Machine-learning estimates, not calculations

## P-4m2 InGaAs2(100) [zincblende (110)] on Aea2 Si2CN4(100)
ML-r²SCAN+rVV10 results
work of separation: 0.76 J/m^2

## orthorhombic BaCeO3 (010)/tetragonal Sr2ZnN2 (001) junction
ML-r²SCAN+rVV10 results
work of separation: 0.89 J/m^2

## WC-type ZrTe (11-20)/rhombohedral Bi (0001) junction
ML-r²SCAN+rVV10 results
work of separation: 0.7 J/m^2

## defect chalcopyrite ZnAl2Te4 (100)/tetragonal AgLaOS (102) junction
ML-r²SCAN+rVV10 results
work of separation: 0.35 J/m^2

## tetragonal NbP (101)/InSe (0001) [P6_3/mmc] junction
ML-r²SCAN+rVV10 results
remark: this method failed a lab check: work of separation
work of separation: 0.67 J/m^2

## marcasite-type CuSe2 (010)/hexagonal Pd2Ge (10-10) junction
ML-r²SCAN+rVV10 results
work of separation: 1.39 J/m^2

## anti-ThCr2Si2-type La2BiO2 (101)/rhombohedral Cs2O (0001) junction
ML-r²SCAN+rVV10 results
remark: this method failed a lab check: work of separation
work of separation: 0.29 J/m^2

## orthorhombic NiGe (001)/fcc Th (110) junction
ML-r²SCAN+rVV10 results
work of separation: 3 J/m^2

## Fd-3m YIr2(110) on R3c BiAlO3(11-20)
ML-r²SCAN+rVV10 results
remark: this method failed a lab check: work of separation
work of separation: 3.13 J/m^2

## P63/mmc NiAs(10-10) on P6/mmm YSi2(11-20)
ML-r²SCAN+rVV10 results
work of separation: 1.25 J/m^2

## tetragonal BaNb7O9 (001)/tetragonal CuGaTe2 (110) junction
ML-r²SCAN+rVV10 results
remark: this method failed a lab check: work of separation
work of separation: 0.7 J/m^2

## Pt3Sn(111) on NiSi(210) (MnP structure)
ML-r²SCAN+rVV10 results
remark: this method has passed no lab check, and failed one on pairs that react
work of separation: 3.15 J/m^2

## trigonal PtSe2 (0001)/tetragonal CuGaS2 (101) junction
ML-r²SCAN+rVV10 results
remark: this method failed a lab check: work of separation
work of separation: 0.35 J/m^2

## hexagonal Sr (10-11)/bcc Cs (110) junction
ML-r²SCAN+rVV10 results
work of separation: 0.32 J/m^2

## P6/mmm YSi2(10-10) on Pnma PdSi(011)
ML-r²SCAN+rVV10 results
work of separation: 1.85 J/m^2

## fcc Cu (110)/cubic SrMg (100) junction
ML-r²SCAN+rVV10 results
work of separation: 2.35 J/m^2

## B2 VTc (100)/cubic Laves phase PrPt2 (100) junction
ML-r²SCAN+rVV10 results
work of separation: 3.91 J/m^2

## cubic ZrIr3 (110)/trigonal Ti2O (0001) junction
ML-r²SCAN+rVV10 results
work of separation: 6.24 J/m^2

## cubic ScPt3 (110)/hexagonal Zr5Al3C (10-10) junction
ML-r²SCAN+rVV10 results
work of separation: 4.77 J/m^2

## bcc W (110)/cubic LaH2 (111) junction
ML-r²SCAN+rVV10 results
work of separation: 2.48 J/m^2

## tetragonal Hf3Si2 (100)/orthorhombic Pd7Se4 (010) junction
ML-r²SCAN+rVV10 results
work of separation: 4.03 J/m^2

## Ba(110) on Al2O3(11−20) (corundum structure)
ML-r²SCAN+rVV10 results
remark: this method failed a lab check: a work of adhesion's change between two substrates
work of separation: 1.31 J/m^2

## orthorhombic Mo2C (010)/orthorhombic GdAlO3 (100) junction
ML-r²SCAN+rVV10 results
remark: this method failed a lab check: work of separation
work of separation: 2.3 J/m^2

## cubic Ca (110)/monoclinic Ta2O5 (110) junction
ML-r²SCAN+rVV10 results
remark: this method failed a lab check: work of separation
work of separation: 2.25 J/m^2

## hexagonal NiSb (10-10)/tetragonal MoO2 (100) junction
ML-r²SCAN+rVV10 results
work of separation: 0.37 J/m^2

## Pm-3m NbRh3(111) on R-3 La4Ti3O12(01-12)
ML-r²SCAN+rVV10 results
remark: this method failed a lab check: work of separation
work of separation: 1.96 J/m^2

## cubic LaRu2 (110)/cementite-type Cr3C (011) junction
ML-r²SCAN+rVV10 results
work of separation: 4.72 J/m^2

## CsCl-type NdZn (110)/TaN (10-10) [P-62m] junction
ML-r²SCAN+rVV10 results
work of separation: 3.37 J/m^2

## fcc Cu (111)/α-Ti3SiC2 (0001) junction
ML-r²SCAN+rVV10 results
work of separation: 4.22 J/m^2

## Nb (110)/V-terminated V3Si (001) interface
ML-r²SCAN+rVV10 results
remark: this method has passed no lab check, and failed one on pairs that react
work of separation: 4.23 J/m^2

## chalcopyrite-type CuPN2 (100)/tetragonal MgF2 (100) junction
ML-r²SCAN+rVV10 results
work of separation: 0.68 J/m^2

## hexagonal Zn (0001)/rhombohedral KLaO2 (10-14) junction
ML-r²SCAN+rVV10 results
remark: this method failed a lab check: work of separation
work of separation: 0.66 J/m^2